Output of a DFT surrogate for known or invented materials

| Crystal | Functional | Remark | per-atom formation energy [eV/atom] |
|---|---|---|---|
| amorphous Nb58Se38Te4 | ML-r2SCAN+rVV10 | a learned potential made the glass | -0.54 |
| amorphous N₁₅Nb₁₃Ni₅₃W₁₉ | ML-r²SCAN | a learned potential made the glass | -0.08 |
| amorphous Ag₁₀Ge₃₅Se₁₁Te₄₄ | ML-r2SCAN+rVV10 | a learned potential made the glass | 0.02 |
| amorphous Co76Al20W4 | ML-r²SCAN | a learned potential made the glass | -0.01 |
| amorphous Hf₀.₅₈W₀.₂₂Al₀.₂O₂.₁₂ | ML-r2SCAN+rVV10 | a learned potential made the glass | -3.20 |
| amorphous C₁₅Co₇₉P₆ | ML-r²SCAN | a learned potential made the glass | 0.16 |
| amorphous As92Sn8 oxide | ML-r2SCAN+rVV10 | a learned potential made the glass | -1.47 |
| amorphous B₂₃Co₂₉Fe₄₈ | ML-r²SCAN | a learned potential made the glass | 0.00 |
| amorphous Sn39In33Zn16Al12 oxide | ML-r2SCAN+rVV10 | a learned potential made the glass | -1.91 |
| amorphous Bi₀.₈₇Al₀.₁₃O₁.₅ | ML-r2SCAN+rVV10 | a learned potential made the glass | -1.53 |
| amorphous H₅₀O₉Si₁₁Ti₃₀ (mass density 1.902 g cm⁻³) | ML-r2SCAN+rVV10 | a learned potential made the glass | -0.75 |
| amorphous Ni75Ta21Mg4 | ML-r²SCAN | a learned potential made the glass | -0.13 |